Estimated by a model fitted to DFT

platinum(100)/TlErS2(0001) was studied in ML-predicted r2SCAN+rVV10 (remark: this method failed a lab check: work of separation), where its work of separation (WoS) equals 1.18 J m⁻².

Fm-3m HfC(100) on F-43m InP(100) was studied in ML-predicted r2SCAN+rVV10 (remark: this method failed a lab check: work of separation), where its work of separation (WoS) equals 1.86 J m⁻².

tantalum trisulfide (10-2)/nickel(100) was studied in ML-predicted r2SCAN+rVV10, where its work of separation (WoS) equals 2.13 J m⁻².

VNi3(001)/silica(001) (I-42d) was studied in ML-predicted r2SCAN+rVV10 (remark: this method failed a lab check: work of separation), where its work of separation (WoS) equals 3.29 J m⁻².

ruthenium dioxide (100)/platinum(100) was studied in ML-predicted r2SCAN+rVV10, where its work of separation (WoS) equals 2.1 J m⁻².

Within ML-predicted r2SCAN+rVV10, molybdenum phosphide (10-10)/LiC(011) (remark: this method failed a lab check: work of separation) is found to have a work of separation (WoS) of 0.78 J m⁻².

tin(110)/Ti2GaC(0001) was studied in ML-predicted r2SCAN+rVV10, where its work of separation (WoS) equals 3.36 J m⁻².

Within ML-predicted r2SCAN+rVV10, R-3c AlF3(11-20) on P-3m1 Ba3MgNb2O9(11-20) is found to have a work of separation (WoS) of 1.95 J m⁻².

Within ML-predicted r2SCAN+rVV10, copper(111)/niobium monoboride (111) is found to have a work of separation (WoS) of 3.7 J m⁻².

Fm-3m KF(100) on Fd-3m C(110) was studied in ML-predicted r2SCAN+rVV10, where its work of separation (WoS) equals 0.31 J m⁻².

ruthenium dioxide (101)/Nb3B2(111) was studied in ML-predicted r2SCAN+rVV10, where its work of separation (WoS) equals 4.57 J m⁻².

dititanium carbide (110)/Ca2AsI(10-14) was studied in ML-predicted r2SCAN+rVV10 (remark: this method failed a lab check: work of separation), where its work of separation (WoS) equals 1.4 J m⁻².